Surrogate-model predictions

sapphire (Al2O3), Na on Al's site next to Zr on Al's site by estimated HSE06 -> binding energy when E_F lies at mid-gap 1.25 eV
diamond cubic Si, nearest-neighbor pair of interstitial Cl and Zn in place of one Si atom by ML-predicted HSE06 -> binding energy (positive if they attract) (between neutral defects) 2.12 eV
HfZrO4 [Pc], Sc atom occupying a Hf site beside a Ge_Hf substitution, an ordered alloy by ML-predicted HSE06 -> energy gain upon Ge_Hf(+1) + Sc_Hf(0) → Ge_Hf–Sc_Hf(+1) 0.28 eV
InGaZnO4 [P2/m], 1NN complex of P at a site normally held by In with substitutional Lu on the Zn site, an ordered alloy by estimated HSE06 -> defect-pair binding energy for Lu_Zn(+1) + P_In(0) → Lu_Zn–P_In(+1) 0.4 eV
4H-SiC, nearest-neighbour configuration of Te at a site normally held by Si and a vacancy left by a missing Si atom by ML-predicted HSE06 -> binding energy with the Fermi level at mid-gap 1.75 eV
wurtzite ZnO, Nb on the Zn site paired with a V_Zn vacancy by estimated HSE06 -> binding energy with pair and constituents neutral 5.06 eV
beta-Si3N4 [P63/m], Fe_Si-V_Si complex by ML-estimated HSE06 -> binding energy of the -3 complex -0.18 eV
2H-MoS2 [P63/mmc], nearest-neighbor pair of tin in place of one molybdenum atom and sulfur in place of one molybdenum atom by ML-estimated HSE06 -> defect-pair binding energy for S_Mo(0) + Sn_Mo(0) → S_Mo–Sn_Mo(0) 0.29 eV
hexagonal La2O3, N at an O site next to Si on the La site by ML-estimated HSE06 -> stabilization energy of the pair in N_O(+2) + Si_La(+1) → N_O–Si_La(+3) 0.9 eV
α-quartz SiO2, Ca on the Si sublattice as a nearest neighbour of substitutional C on the Si site by surrogate HSE06 -> binding energy in the neutral charge state 1.72 eV
Si2N2O [Cmc21], F on O's site next to interstitial Na by ML-predicted HSE06 -> energy released by the reaction F_O(-1) + Na_i(+1) → F_O–Na_i(0) 1.53 eV
zinc-blende GaAs [F-43m], As vacancy beside Re at a Ga site by ML-estimated HSE06 -> energy released by the reaction Re_Ga(+1) + v_As(+1) → Re_Ga–v_As(+2) 0.38 eV
zinc-blende CdTe, In at a Cd site next to a N interstitial by ML-predicted HSE06 -> Fermi-level-dependent binding energy at mid-gap 0.63 eV
monoclinic ZrO2 [P21/c], one Ag atom in place of a host Zr atom and the Ba-on-Zr substitution on neighbouring sites by ML-estimated HSE06 -> reaction energy gain for Ag_Zr(-1) + Ba_Zr(-1) → Ag_Zr–Ba_Zr(-2) 1.34 eV
wurtzite AlN, Ga at a site normally held by N paired with C on the N sublattice at nearest-neighbour distance by ML-estimated HSE06 -> binding energy (positive if they attract) (C_N(-1) + Ga_N(-1) → C_N–Ga_N(-2)) -0.09 eV
tetragonal rutile SnO2, single Sr atom replacing Sn paired with Na at an interstitial site at nearest-neighbour distance by ML-predicted HSE06 -> binding energy (positive if they attract) (Fermi level at mid-gap) 1.11 eV